README: all listed values are machine-learned estimates of what the stated method would give and should not be cited as calculations or measurements. Some random noise has been added.

Question: For Te on the N sublattice directly beside one Nb atom in place of a host Si atom in β-Si3N4, what is the pair binding energy (neutral charge states, negative if unbound) in surrogate HSE06? Answer: about 1.15 eV.
Surrogate HSE06 puts the defect-pair binding energy for the 1NN complex of the Ga monovacancy with the Fe_Ga substitutional defect in GaP (F-43m) (remark: all defects neutral) at 0.9 eV.
In the surrogate HSE06 description of β-Si3N4 with substitutional Sr on the Si site sitting right next to O at a site normally held by N, the defect binding energy (pair and separate parts all uncharged, positive means bound) is 5.7 eV.
Evaluating the neutral-pair binding energy (positive when the pair is more stable than its separate neutral parts) for rutile TiO2 containing one S atom in place of a host O atom and an interstitial W atom as nearest neighbours with surrogate HSE06 gives 0.5 eV.
Entry for the As_O substitutional defect adjacent to Te substituting for O in quartz-type GeO2: surrogate HSE06 neutral complex binding energy = 1.09 eV.
The neutral-pair binding energy that surrogate HSE06 assigns to an extra Al atom between lattice sites with Re occupying one Zn site as its nearest neighbour in ZnSe (F-43m) is 2.31 eV.
Density functional theory with surrogate HSE06 puts the binding energy (energy released when two neutral defects form a neutral pair) for Ni on the Ga sublattice next to S on the O sublattice in Ga2O3 at 1.1 eV.
Surrogate HSE06 | an extra Fe atom between lattice sites with substitutional Se on the O site as its nearest neighbour in anatase TiO2 | defect-pair binding energy (all species neutral, positive for attraction) | 0.2 eV
